LaSF (P3m1) by ML-r2SCAN+rVV10 and r2SCAN -> highest shear-mode piezoelectric charge coefficient 22.4 pC/N
SrCdS₂ (I4̄2d, tetragonal) by ML-r2SCAN -> highest shear-mode piezoelectric charge coefficient 67 pC/N
Sr2CdAsP (Cmc21) by ML-r2SCAN+rVV10 and r2SCAN -> highest shear-mode piezoelectric charge coefficient 21.7 pC/N
Mg3BeSe4 (I-42m) by ML-r2SCAN -> highest shear-mode piezoelectric charge coefficient 6.5 pC/N
Sc₂AuNaO₄ (P6̄m2, hexagonal) by ML-r2SCAN -> highest shear-mode piezoelectric charge coefficient 0.72 pC/N
RuPbVO₆ (P4₂nm, tetragonal) by ML-PBEsol+U -> highest shear-mode piezoelectric charge coefficient 7.1 pC/N
V₁₂TiZr₃Sb₄O₄₈ (R3m, rhombohedral) by ML-r2SCAN -> highest shear-mode piezoelectric charge coefficient 4.3 pC/N
HgAg₂GeTe₂S₂ (C2, monoclinic) by ML-r2SCAN+rVV10 and r2SCAN -> highest shear-mode piezoelectric charge coefficient 34 pC/N
RuTaP (F4̄3m, cubic) by ML-r2SCAN -> highest shear-mode piezoelectric charge coefficient 3.9 pC/N
Bi2O2(SO4) (P21212) by ML-r2SCAN+rVV10 and r2SCAN -> highest shear-mode piezoelectric charge coefficient 18.9 pC/N
In₂Ge₂S₃ (I2₁3, cubic) by ML-r2SCAN -> highest shear-mode piezoelectric charge coefficient 31.1 pC/N
CeMgCu₂S₄ (I4̄2m, tetragonal) by ML-r2SCAN -> highest shear-mode piezoelectric charge coefficient 14.1 pC/N